Source of all values: a machine-learned model estimating the named method's output, not calculations or measurements. Some random noise has been added.

Our estimated DFT-HSE06 estimate of the binding energy of the complex (neutral pair from neutral constituents, > 0 is attractive) for a Ga monovacancy adjacent to a vanadium interstitial in zinc blende GaSb (No. 216) is about 2.7 eV.
In the case of a layer of Mg(0001) on a substrate of YF3(010) with Cl at 1.17 monolayer coverage sandwiched between them (remark: this method failed a lab check: a work of adhesion's change between two substrates), the separation energy per unit area (after relaxation, impurity kept on the side that minimizes the energy) from estimated r²SCAN+rVV10 is 0.57 J m⁻².
In the estimated r²SCAN+rVV10 description of the Pd(001)-on-InTaO4(-111) interface carrying 4.2e14 B atoms per square centimetre (remark: this method failed a lab check: a work of adhesion's change between two substrates), the work of separation (relaxed, with the impurity staying on whichever surface gives the lower energy) is 1.26 J m⁻².
For single-layer MoSe2 with substitutional Ti on the Mo site sitting right next to substitutional Sb on the Se site, the pairing energy (isolated neutral defects minus neutral pair, positive if bound) at the estimated DFT-HSE06 level of theory is about 0.3 eV.
At the estimated DFT-r2SCAN level, the relaxed adhesion energy (work per area to split the interface, minimized over which surface keeps the impurity) for the Au(001)/IrO2(101) stack with 5.1 O atoms per square nanometre between the layers (remark: not checked against measurements) is 1.12 J m⁻².
For the germanium–scandium complex (Ge_Ga–Sc_Ga) in GaP (gallium phosphide), the estimated DFT-HSE06 complex binding energy (neutral defects, energy cost of separating the pair) is about 0.42 eV.
Within the estimated DFT-r2SCAN approximation, the dopant segregation energy for a substitutional N atom located at the Si(110)/NiSi2 boundary (remark: an idealized interface) takes the value -1.5 eV.
For a system consisting of a single Ti interstitial in the interfacial region of Cr3Si/Si(110) (remark: an idealized interface), the estimated DFT-r2SCAN segregation energy (energy change on moving the dopant from inside the semiconductor to its most stable interface site) is about -2.36 eV.
Question: For Ca(111) deposited over 5.3 atoms of F per square nanometre on C-terminated WC(0001) (remark: not checked against measurements), what is the relaxed interfacial work of separation in estimated DFT-r2SCAN? Answer: about 4.1 J m⁻².
Next is a $\mathrm{Mo_{Al}}$-$\mathrm{V_{La}}$ pair in rhombohedral LaAlO$_3$ (R$\bar{3}$c, #167), where estimated DFT-HSE06 puts the pairing energy (neutral defects, isolated defects minus complex) at about 2.2 eV.
For an extra B atom between lattice sites at the junction of CrGe and Si(111) (remark: an idealized interface), the estimated DFT-r2SCAN dopant segregation energy (best interface site relative to the semiconductor interior, negative if the interface is preferred) is -3.7 eV.
Note on a pair made of a substitutional vanadium impurity at the Ti site and a substitutional C impurity at the Ti site in anatase titanium dioxide (I4$_{1}$/amd, no. 141): pair binding energy (energy cost of separating the pair) for neutral pair from neutral constituents with estimated DFT-HSE06 is about 1.2 eV.
In the estimated DFT-HSE06 description of the Ba–Co complex (Ba_Si–Co_Si) in 4H-CSi (No. 186), the complex binding energy for neutral pair from neutral constituents (isolated defects minus complex) is 0.6 eV.
With estimated DFT-r2SCAN, the solute segregation energy (energy with the dopant at its preferred interface site less that with it in the semiconductor) for interstitial Ag located at the Si(001)/Zr3Ga2 boundary (remark: an idealized interface) is -0.9 eV.
For the interfacial segregation energy for the Na interstitial at the buried interface of GdSi2-covered Si(110) (remark: an idealized interface), the estimated DFT-r2SCAN value is -2.2 eV.
The short answer is that the estimated DFT-HSE06 association energy (energy released on pairing, with all species neutral) for one Nb atom adsorbed on the sheet immediately neighbouring Ti on the W sublattice in single-layer WSe2 is 2.0 eV.
The binding energy of the complex (neutral pair from neutral constituents, isolated defects minus complex) that estimated DFT-HSE06 assigns to a Mg–Nb defect pair (Mg<sub>Al</sub>–Nb<sub>La</sub>) in rhombohedral perovskite lanthanum aluminate is 4.5 eV.
We report the estimated DFT-r2SCAN work of separation after relaxation for the TiAl(101)/polar orthorhombic hafnia-structured HfO2(210) junction incorporating H at an areal density of 2.6 nm^-2 (remark: not checked against measurements) as about 1.4 J m⁻².
